According to ML-r2SCAN, the (20-1) surface of Hf10MnSb5 (space group P2/m) has a work function Φ of 3.9 eV. At the ML-r2SCAN level, the (001) surface of monoclinic FeYbGe (space group C2/m, monoclinic) shows a work function Φ of 2.6 eV. According to ML-r2SCAN, the (0001) surface of hexagonal GaCuY₂Ge₂ (space group P-6m2, hexagonal) has a work function Φ of 2.5 eV. At the ML-r2SCAN level, the (102) surface of Ba7Sr3Zn9Pt (space group P4/mmm) shows a work function Φ of 2.5 eV. At the ML-r2SCAN level, the (11-20) surface of hexagonal Al₂Re (space group P6₃/mmc, hexagonal) shows a work function Φ of 4.5 eV. According to ML-r2SCAN, the (10-2) surface of Sr2PtCu (space group P21/m) has a work function Φ of 2.5 eV. According to ML-r2SCAN, the (110) surface of monoclinic Sn₃Si (space group P2₁/c, monoclinic) has a work function Φ of 4.5 eV. At the ML-r2SCAN level, the (001) surface of tetragonal Co₄FeTh₂Ge₂ (space group I4/mmm, tetragonal) shows a work function Φ of 2.5 eV.